{"formula": "ThTe2S", "sg": "Cmcm", "xc": "ML-r²SCAN+rVV10", "shear modulus [GPa]": 24}
{"formula": "InAs (100) with a Cu₂ZnSiTe₄ (001) overlayer", "xc": "ML-r²SCAN+rVV10 with HSE06 band edges", "valence offset (film less substrate) [eV]": -0.3}
{"formula": "Ni₃FeInTi₄Sb₃", "sg": "P-1", "case": "at 300 kelvin", "xc": "ML-r²SCAN", "isotopically pure lattice thermal conductivity [W/(m K)]": 9}
{"formula": "amorphous 85.1SiO₂·10.3K₂O·4.6La₂O₃", "xc": "ML-r²SCAN+rVV10", "remark": "a learned potential made the glass", "density [g/cm³]": 2.6}